ML-r2SCAN+rVV10 gives ordered ZnSe0.5S0.5 (space group P3m1) (calculated at 300 K) a median free path (heat carriers) of 228 nm.

ML-r²SCAN gives NbGdO4 (space group P2/c) (calculated at 300 K) a median free path (heat carriers) of 27.0 nm.

ML-r2SCAN+U predicts that Co2CaGeO6 (space group R3) (at 300 K) has a median free path (heat carriers) of 69 nm.

ML-r²SCAN predicts that TiAl3MgKSi2O12 (space group C2) (calculated at 300 K) has a median free path (heat carriers) of 7.6 nm.

ML-r²SCAN gives Er2MnSe4 (space group Fd-3m) (at 300 K) a median free path (heat carriers) of 106 nm.

ML-r²SCAN predicts that Y2Sr2O5 (space group Cmce) (calculated at 300 K) has a median free path (heat carriers) of 14.5 nm.

ML-r2SCAN+U gives NiMgF4 (space group P42/mnm) (calculated at 300 K) a median free path (heat carriers) of 25.5 nm.

ML-r²SCAN gives SnBSe2 (space group P321) (calculated at 300 K) a median free path (heat carriers) of 19.4 nm.

ML-r2SCAN+rVV10 predicts that Cd2Mn3Se2S3 (space group Cmcm) (calculated at 300 K) has a median free path (heat carriers) of 22.4 nm.

ML-r²SCAN gives Ra2MgMoO6 (space group Fm-3m) (at 300 K) a median free path (heat carriers) of 50 nm.

ML-r²SCAN predicts that Gd2SnS2O14Sb2 (space group P-1) (calculated at 300 K) has a median free path (heat carriers) of 12.0 nm.

ML-r2SCAN+U predicts that ZrNi3O5 (space group P-1) (calculated at 300 K) has a median free path (heat carriers) of 54 nm.

ML-r2SCAN+rVV10 predicts that MgSr5Te6 (space group C2/m) (calculated at 300 K) has a median free path (heat carriers) of 25.6 nm.

ML-r2SCAN+rVV10 gives GeS2 (space group I-42d) (calculated at 300 K) a median free path (heat carriers) of 35.9 nm.

ML-r²SCAN gives Sc2C3N6 (space group Pm) (calculated at 300 K) a median free path (heat carriers) of 15.4 nm.

ML-r²SCAN gives ordered CdSiAs0.5P1.5 (space group C2) (calculated at 300 K) a median free path (heat carriers) of 373 nm.

ML-r²SCAN gives Bi2ZnPtO6 (space group P21/c) (at 300 K) a median free path (heat carriers) of 29.5 nm.

ML-r2SCAN+rVV10 predicts that Cu6As3PSe4S12 (space group Pmn21) (calculated at 300 K) has a median free path (heat carriers) of 67 nm.

ML-r²SCAN gives Al2ZnC2 (space group P-3m1) (calculated at 300 K) a median free path (heat carriers) of 15.3 nm.

ML-r²SCAN gives ScLaTeO6 (space group P-31c) (calculated at 300 K) a median free path (heat carriers) of 27.1 nm.

ML-r²SCAN gives PbKIO6 (space group P6322) (calculated at 300 K) a median free path (heat carriers) of 24.9 nm.

ML-r2SCAN+U gives CrPSbO6 (space group P42nm) (at 300 K) a median free path (heat carriers) of 111 nm.

ML-r2SCAN+U predicts that FeAl7CaH7O17 (space group P-1) (calculated at 300 K) has a median free path (heat carriers) of 28.3 nm.

ML-r2SCAN+rVV10 predicts that Ga5Ba3Te4As (space group P3m1) (calculated at 300 K) has a median free path (heat carriers) of 16.8 nm.